Output of a DFT surrogate for known or invented materials (not first-principles results).

Crystal; Theory; Remark; Barrier height Φ_Bn [eV]
TiTe2(0001)/Ca3GeO(110); ML-r2SCAN+rVV10 with HSE06 band edges; this method failed a lab check; 0.7